Surrogate-model predictions

Formula & Case & Functional & Migration barrier [eV] \\
\hline
zinc-blende ZnS & Pd_{i} diffusion, charge state 0 & estimated DFT-HSE06 & 0.59 \\
zircon-type HfSiO4 & Ru_{i} diffusion, charge state 0 & ML-estimated DFT-r2SCAN & 0.97 \\
tetragonal ZrO2 & diffusion of Zr-site Mg via Zr vacancies, charge state -6 & ML-DFT-HSE06 & 2.65 \\
bixbyite Sc2O3 & diffusion of O-site F via O vacancies, charge state +1 & ML-DFT-r2SCAN & 2.28 \\
rhombohedral LiTaO3 & Ni_{i} diffusion, charge state +3 & ML-DFT-HSE06 & 2.09 \\
Ga1 N1 & Ni_{i} diffusion, charge state +1 & ML-DFT-r2SCAN & 0.82 \\
Se1 Zn1 & F_{i} diffusion, charge state +1 & ML-estimated DFT-r2SCAN & 1.09 \\
Ge & diffusion of Ge-site Br via Ge vacancies, charge state -1 & ML-DFT-r2SCAN & 1.28 \\